PrPdSn (space group P63/mmc) by ML-r²SCAN => K_0 83 GPa
La3AsSe6 (space group P1) by ML-r2SCAN+rVV10 => conduction-band effective mass 0.94 m0
Ca2SiO4 (space group P21/c), Li replacing Ca by ML-HSE (remark: further charges may be stable) => E(0/-) - E_VBM 0.77 eV
LiMg2ZnAg2 (space group P63/mmc), Zn and Mg on each other's sites, charge: 0 by ML-r²SCAN => total energy change on exchanging the positions of two nearby atoms 0.28 eV
SiGe2H2 (space group P2) by ML-r2SCAN+rVV10 => conduction-band effective mass 0.32 m0
amorphous Fe66Ni15Co19 by ML-r²SCAN (remark: a learned potential made the glass) => formation energy relative to the pure elements 0.06 eV per atom
ZrAuIn (space group F-43m), Au vacancy by ML-r2SCAN with HSE06 band edges (remark: further charges may be stable) => E(0/-) - E_VBM 0.41 eV
LiGaO2 (space group I-42d) by ML-r2SCAN, quasi-harmonic to first order => α_V/3 at room temperature (r2SCAN) 9.0 ppm/K
Sr3PbS4 (space group R-3m) by ML-HSE06+D3 => formation enthalpy -1.94 eV per atom
K4MgP14 (space group P-1), interstitial P by ML-HSE (remark: further charges may be stable) => E(0/-) - E_VBM 1.29 eV
MgSnAsP (space group Cc) by ML-r2SCAN+rVV10 => conduction-band effective mass 0.134 m0
CuCo2Se3 (space group Cmcm) by ML-r2SCAN+rVV10 => estimated band gap 0.00 eV
KAuH3 (space group Cmmm) by ML-r2SCAN+rVV10 => estimated band gap 0.45 eV
2L-CuTeBr by ML-r2SCAN+rVV10 (remark: this method failed a lab check) => work of separation 0.318 J m⁻²
AgCu3TiTe4 (space group P-43m), Al on Ti's site, in the growth that favours it most by ML-r2SCAN+rVV10 with HSE06 band edges (remark: further charges may be stable) => formation energy ΔE_f with the Fermi level at the center of the bandgap 0.08 eV
non-crystalline Y25.2La14.8O60 by ML-r2SCAN+rVV10 (remark: a learned potential made the glass) => Young's modulus (Y) 94 GPa